Surrogate-model predictions

We ran surrogate r²SCAN+rVV10 on a Pd(111)/Co2MnSi(110) junction and found that its work of separation is 4.37 J/m².